Machine-learning estimates for real and hypothetical materials (not simulated directly)

| crystal | symmetry | method | remark | result |
|---|---|---|---|---|
| K3PbMn2Cl9 | P-3m1 | ML-r2SCAN+U+rVV10 shifted to the HSE06 gap | - | optical constant n at 589 nm 1.83 |
| Ba2NdScO5 | C2/c | ML-DD-r2SCANH | 4f levels left out | DD-r2SCANH minimum direct gap minus fundamental gap 0.017 eV |
| MgPdIn | Fddd | ML-r²SCAN | - | spectral width of the hyperbolic regime 0.000 eV |
| CsAsO2N2H4 | P4_32_12 | ML-r²SCAN | - | phonon free energy at 600 K 67 meV/atom |
| Y3BiSe6 | R-3 | ML-r2SCAN+SOC | - | r2SCAN+SOC band gap 1.61 eV |
| KZnMnBr5 | Pnma | ML-r2SCAN+U+rVV10 | - | predicted smallest valence-to-conduction band separation at the same k-point 3.79 eV |
| La3UO8 | Cmcm | ML-HSE06 | - | predicted smallest direct gap including spin–orbit coupling (SOC) 2.93 eV |
| Y2Rh6O | I4/mmm | ML-r²SCAN | - | resistivity scaling figure of merit ρλ for the best axis 9.8 ×10⁻¹⁶ Ω m² |